Rough figures, taken from calculations and perturbed at random

h-BN, V_B–V_N pair by approximate HSE06 (remark: the host may rearrange around v_B–v_N(+2); the host may rearrange around v_B–v_N(+1)) → (2+/+) double donor level above the valence band -0.01 eV
rhombohedral LaAlO3 [R-3c], Mg_Al–N_O pair by approximate HSE06 → E_bind for (Mg_Al–N_O)³⁺ from Mg_Al⁻ + N_O⁴⁺ (positive if bound) 1.36 eV
zircon-type HfSiO4, Al_Si–P_Si pair by approximate HSE06 → E_bind for neutral pair from neutral constituents (positive if bound) 6.18 eV
β-Ga2O3 [C2/m], Be_Ga–Cl_O pair by approximate HSE06 → E_bind for Fermi level at the host's own trapped hole's level (positive if bound) 0.58 eV